Estimates, from a fitted model

# ML-estimated band-gap energy [eV]; ML-estimated enthalpy of formation from the elements [eV per atom]; ML-estimated volume per atom [Å³ per atom]; ML-estimated Debye temperature Θ_D [K]
Tl0.68Ag0.32BiEuSe3 0.77 -0.99 28.3 163
Sn2Cd3Na2S8 2.50 -0.80 25.2 205
Rb6Li3BeP3S13 3.50 -1.18 25.7 215
Pt3Cs2Se4 1.65 -0.75 29.0 110
Ag0.645Ga0.615Ge0.38SeS 2.32 -0.54 23.1 221
MgGeSe3 2.08 -0.80 24.5 228
SbTeCo 0.26 -0.26 20.6 332
Ti4MgLa4O15 3.82 -3.57 12.08 494
Ag2CdI4 3.06 -0.52 36.6 91.0
Zn2.7InCu0.3S4 2.50 -0.88 21.0 301
FeSb2O6 1.27 -1.63 11.37 513
CoC2S1.92O0.08N2 3.11 0.12 16.89 255
NdLa2BaK3Te7 2.12 -1.65 38.3 170
TeNCl 2.57 0.09 24.5 162
Al0.92Ga0.08TeBr 2.84 -0.94 32.5 154
FeCrMo2O8 (P21/c, #14) 1.34 -2.01 12.84 439
CuNa2AsSe3 1.67 -0.66 23.8 196
Eu0.7Sr0.3HN (P4/nmm, #129) 1.45 -0.93 14.29 303
Sn0.4Ca0.6S 1.91 -1.61 24.2 304
BaAg2Ge0.25Si0.75S4 2.36 -1.02 23.0 223
HoFe0.5Cr0.5S3 0.69 -1.53 19.00 315
Dy1.8La0.2Zr2O7 4.86 -3.84 13.27 516
TbNiO3 0.33 -2.52 10.65 459
CsPb2Cl4.42Br0.58 4.25 -1.49 30.5 132
ZnFeTe2 1.05 -0.32 26.8 201
Al0.87Ga0.13As0.533Sb0.467 1.55 -0.41 25.4 327
Sr2Cd0.2Zn0.8O2Cu2Se2 2.16 -1.65 17.08 263
Ga6Se10Sn 2.44 -0.73 26.0 220
MgNaP 1.88 -0.77 21.4 432
Co0.97Cu0.03Br2 (P-3m1, #164) 3.56 -0.73 25.2 146
Ni3SeO6 3.02 -1.17 10.44 509
K0.8Sr0.2SbO3 3.57 -2.00 14.51 461